Estimates, from a fitted model

For each compound: ML-estimated energy gap [eV]; ML-estimated coefficient of thermal conductivity [W/m·K]; ML-estimated highest phonon frequency [cm-1]; ML-estimated characteristic Debye temperature [K]; ML-estimated melting point T_m [K]
Al0.1Ga0.9P is 2.3, 28.2, 420, 443, 1600
Rb2ZnF4 (rubidium tetrafluorozincate) is 7.5, 1.81, 400, 285, 960
Eu2.6Zn0.4Ag2Ge2Se8 is 2.0, 0.73, 260, 189, 1100
FeS6Ta2 (#15) is 1.0, 5.7, 410, 250, 1500
CoTe9 is 0.61, 0.97, 190, 161, 720
Rb3GaAs2 is 1.1, 0.96, 260, 153, 930
As16Ce9Cl3 (#176) is 0.75, 1.64, 260, 255, 1700
Ga1.35Co0.65O3 is 2.9, 5.6, 740, 564, 1900